Surrogate-model predictions

## monoclinic HfO2, interstitial N atoms, q = -3
surrogate HSE06 results
energy barrier for diffusion (excluding formation): 2.32 eV

## wurtzite AlN [P63mc], As_N-Sn_Al pair
ML-predicted HSE06 results
binding energy when E_F lies at the conduction band's bottom: 0.69 eV

## crystalline InGaZnO4, with Ga and Zn ordered in rows, single Ga atom replacing Zn directly beside a single H interstitial
surrogate HSE06 results
binding energy of the neutral pair: -0.49 eV

## SiC, Ta on interstitial sites with charge +2, 4H
surrogate r2SCAN results
kinetic barrier to long-range diffusion: 2.17 eV

## bixbyite In2O3 [Ia-3], substitutional W on the In sublattice next to a missing O atom
surrogate HSE06 results
remark: shallow levels aren't counted
transition level for +3/+2 relative to the VBM: 2.29 eV

## monoclinic Ga2O3, C_O-Ni_i pair
estimated HSE06 results
remark: shallow levels aren't counted
position of the +2/+1 level above the VBM: 2.56 eV

## ZrO2 [P21/c], interstitially diffusing Si [+2], monoclinic
ML-estimated r2SCAN results
hopping barrier for long-range diffusion: 2.56 eV

## silicon, In at a Si site next to a Cl interstitial
ML-estimated HSE06 results
energy gain upon In_Si(-1) + Cl_i(+1) → In_Si–Cl_i(0): 0.73 eV

## GaN [P63mc], K migration by the vacancy mechanism, wurtzite, on Ga's site, paired with a vacancy of Ga, charge -5
surrogate HSE06 results
kinetic barrier to long-range diffusion: 2.43 eV

## diamond-cubic Ge [Fd-3m], complex of Zn in place of one Ge atom and Zn substituting for Ge
ML-predicted HSE06 results
binding energy (attraction positive) for Zn_Ge(-2) + Zn_Ge(-2) + h⁺ → Zn_Ge–Zn_Ge(-3): -0.75 eV

## cubic GaAs, single Fe interstitial with Mg substituting for Ga as its nearest neighbour
estimated HSE06 results
fixed-charge binding energy (q = -1): 0.18 eV

## α-Al2O3, Mo_Al-Te_O complex
surrogate HSE06 results
binding energy (positive if they attract) (between neutral defects): 0.79 eV

## α-quartz SiO2 [P3221], single K interstitial in the first coordination shell of P occupying one Si site
estimated HSE06 results
remark: shallow levels aren't counted
thermodynamic charge transition level (0/-2) from the valence band: 7.41 eV

## zircon-type HfSiO4, one W atom in place of a host Si atom in the first coordination shell of Ta at a site normally held by Hf
ML-estimated HSE06 results
remark: shallow levels aren't counted
transition level for +1/0 relative to the VBM: 4.57 eV

## C [Fd-3m], Re_C-Be_i complex
ML-estimated HSE06 results
fixed-charge binding energy for Re_C(0) + Be_i(0) → Re_C–Be_i(0): 1.99 eV

## ZnO [P63mc], indium hopping via vacancies, wurtzite, on Zn's site, paired with a vacancy of Zn, charge -1
ML-r2SCAN results
rate-limiting migration barrier: 1.21 eV

## InP, Sc interstitial, q = +3, zinc-blende
ML-predicted r2SCAN results
hopping barrier for long-range diffusion: 1.61 eV

## BN, K_i carrying total charge +1, hexagonal
ML-r2SCAN results
kinetic barrier to long-range diffusion: 0.31 eV

## 2H-MoS2 [P63/mmc], Al substituting for Mo next to C replacing a S atom
ML-predicted HSE06 results
remark: shallow levels aren't counted
-2/-3 level relative to the VBM: 1.26 eV

## bixbyite Y2O3, 1NN complex of the Zn-on-Y substitution with Zn occupying one Y site
ML-estimated HSE06 results
fixed-charge binding energy for Zn_Y(-1) + Zn_Y(0) → Zn_Y–Zn_Y(-1): 0.61 eV

## rhombohedral LaAlO3, interstitial In with charge +1
ML-predicted HSE06 results
migration enthalpy: 0.98 eV